Estimated by a model fitted to DFT

Task: estimate the surrogate HSE result for a nitrogen–zirconium defect pair (NB–ZrB) in h-BN in P6$_{3}$/mmc (remark: shallow levels aren't counted).
Answer: (+/2+) level relative to the valence band maximum 0.72 eV

Q: What does ML-estimated HSE give for a zinc–hydrogen defect pair (Zn$_{\mathrm{Zr}}$–H$_{\mathrm{i}}$) in monoclinic ZrO$_{2}$ in P2$_{1}$/c?
A: The binding energy of the complex for Zn$_{\mathrm{Zr}}^{•}$ + H$_{\mathrm{i}}^{•}$ -> (Zn$_{\mathrm{Zr}}$–H$_{\mathrm{i}}$)$^{••}$ (positive means attraction) is 0.33 eV.

Task: estimate the ML-HSE result for a sulfur–manganese defect pair (S$_{\mathrm{Si}}$–Mn$_{\mathrm{i}}$) in Si (remark: shallow levels aren't counted).
Answer: (+/2+) level relative to the valence band maximum 0.12 eV

Task: estimate the ML-HSE result for a gallium–vacancy defect pair (GaC–VC) in 4H-SiC (remark: shallow levels aren't counted).
Answer: (2−/−) level relative to the valence band maximum 3.09 eV

Q: What does ML-estimated HSE give for a copper–lithium defect pair (Cu$_{\mathrm{Ga}}$–Li$_{\mathrm{i}}$) in GaN (remark: shallow levels aren't counted)?
A: The (−/0) level relative to the valence band maximum is 1.06 eV.

Task: estimate the ML-estimated HSE result for a vacancy–chromium defect pair (V$_{\mathrm{Zn}}$–Cr$_{\mathrm{i}}$) in ZnO (remark: shallow levels aren't counted).
Answer: (0/+) level relative to the valence band maximum 1.17 eV

Task: estimate the ML-HSE result for a germanium–lithium defect pair (GeY–LiY) in cubic Y$_{2}$O$_{3}$ in Ia$\bar{3}$ (remark: shallow levels aren't counted).
Answer: (3−/−) level's depth below the conduction band minimum 1.51 eV

Q: What does ML-HSE give for a fluorine–niobium defect pair (FO–NbZn) in InGaZnO$_{4}$ in P2/m (chemically ordered alloy)?
A: The binding energy of the complex for p-type limit, E$_{F}$ = E$_{v}$ (positive means attraction) is -1.02 eV.

Q: What does ML-predicted HSE give for P on O's site next to Se on O's site in HfO2 in Pca21?
A: The binding energy of the complex for neutral pair from neutral constituents (positive means attraction) is 0.66 eV.

Q: What does surrogate HSE give for an aluminum–silicon defect pair (AlHf–SiHf) in hafnon (HfSiO$_{4}$)?
A: The binding energy of the complex for Al$_{\mathrm{Hf}}^{×}$ + Si$_{\mathrm{Hf}}^{•}$ -> (Al$_{\mathrm{Hf}}$–Si$_{\mathrm{Hf}}$)$^{•}$ (positive means attraction) is 0.78 eV.

Q: What does ML-estimated HSE give for a magnesium–vacancy defect pair (MgSi–VSi) in α-quartz SiO$_{2}$ in P3$_{2}$21?
A: The binding energy of the complex for Mg$_{\mathrm{Si}}$′ + V$_{\mathrm{Si}}^{×}$ -> (Mg$_{\mathrm{Si}}$–V$_{\mathrm{Si}}$)′ (positive means attraction) is 2.79 eV.

Q: What does ML-HSE give for an iron–fluorine defect pair (Fe$_{\mathrm{Mo}}$–F$_{\mathrm{i}}$) in molybdenite (MoS$_{2}$) in P6$_{3}$/mmc?
A: The binding energy of the complex for Fe$_{\mathrm{Mo}}^{×}$ + F$_{\mathrm{i}}$′ -> (Fe$_{\mathrm{Mo}}$–F$_{\mathrm{i}}$)′ (positive means attraction) is -0.02 eV.

Q: What does ML-r²SCAN give for manganese hopping between interstitial positions in ordered ferroelectric HfZrO$_{4}$ (q=0)?
A: The migration barrier is 1.88 eV.

Task: estimate the ML-HSE result for a carbon–germanium defect pair (CO–GeGa) in beta-Ga$_{2}$O$_{3}$.
Answer: binding energy of the complex for neutral pair from neutral constituents (positive means attraction) 1.39 eV

Q: What does estimated HSE give for Sn on C's site next to interstitial Li in C in Fd-3m?
A: The binding energy of the complex for n-type limit, E$_{F}$ = E$_{c}$ (positive means attraction) is 2.39 eV.

Task: estimate the ML-estimated HSE result for a barium–gallium defect pair (BaGe–GaGe) in quartz-type GeO$_{2}$ (remark: shallow levels aren't counted).
Answer: (3−/2−) level relative to the valence band maximum 3.97 eV

Q: What does ML-r²SCAN give for migration of the N$_{\mathrm{F}}$–V$_{\mathrm{F}}$ pair in fluorite-type CaF$_{2}$ (q=-1)?
A: The migration barrier is 1.41 eV.

Q: What does estimated HSE give for a niobium–tellurium defect pair (NbGa–TeP) in GaP (remark: shallow levels aren't counted)?
A: The (2+/3+) level relative to the valence band maximum is 0.01 eV.

Q: What does ML-predicted HSE give for Zr on Si's site next to interstitial O in β-Si3N4 in P63/m (remark: shallow levels aren't counted)?
A: The (2−/0) level relative to the valence band maximum is 2.33 eV.

Task: estimate the ML-estimated HSE result for a barium–manganese defect pair (Ba$_{\mathrm{Ti}}$–Mn$_{\mathrm{i}}$) in anatase TiO$_{2}$ in I4$_{1}$/amd.
Answer: binding energy of the complex for Ba$_{\mathrm{Ti}}$′′ + Mn$_{\mathrm{i}}^{•}$ -> (Ba$_{\mathrm{Ti}}$–Mn$_{\mathrm{i}}$)′ (positive means attraction) 0.4 eV

Task: estimate the ML-estimated HSE result for interstitial C next to interstitial Cr in rhombohedral LaAlO3 in R-3c.
Answer: binding energy of the complex for neutral pair from neutral constituents (positive means attraction) 1.75 eV

Q: What does ML-estimated HSE give for a lutetium–vacancy defect pair (LuIn–VIn) in InP?
A: The binding energy of the complex for E$_{F}$ = E$_{v}$ + E$_{g}$/2 (positive means attraction) is 0.18 eV.

Task: estimate the ML-HSE result for a carbon–manganese defect pair (CN–MnAl) in AlN.
Answer: binding energy of the complex for p-type limit, E$_{F}$ = E$_{v}$ (positive means attraction) -0.28 eV

Q: What does surrogate HSE give for a barium–tellurium defect pair (BaMg–TeO) in MgO?
A: The binding energy of the complex for p-type limit, E$_{F}$ = E$_{v}$ (positive means attraction) is 0.6 eV.